compound, symmetry, system, functional, remark, result
Ir8NbTa2, "C2/m, No. 12", -, ML-r2SCAN meta-GGA, -, total DOS at the Fermi energy calculated with SOC 0.563 per eV per atom
CdAs2, I4122, "Si on As's site, in the growth that favours it most", ML-r²SCAN+rVV10 with HSE06 band edges, further charges may be stable, defect formation energy of the +2 charge state for EF at the valence band edge 2.05 eV
SrCuNi4Sn4Pt4, P2, -, ML-r2SCAN meta-GGA, -, bare Drude plasma energy 3.35 eV
Mg4Zn2Pt9O24, C2/m, -, ML-r2SCAN meta-GGA, -, electronic polarizability volume 52.4 Å³ per formula unit
AlGa2B3, "Immm, No. 71", -, ML-r2SCAN meta-GGA, -, real part of the dielectric constant at a wavelength of 633 nm -12.9
Ni9Mn16Ti8Hf2Sb17, "P4/mmm, No. 123", -, ML-r2SCAN meta-GGA, -, largest atomic magnetic moment 3.89 Bohr magnetons
BeNiS2, "Cccm, No. 66", "Ni_i, under the most favorable growth conditions for the defect", ML-r²SCAN with HSE06 band edges, further charges may be stable, defect formation energy of the +2 charge state for EF at the valence band edge 0.10 eV
PdHf6, "Cmcm, No. 63", -, ML-r2SCAN meta-GGA, -, density ρ 13.3 g/cm3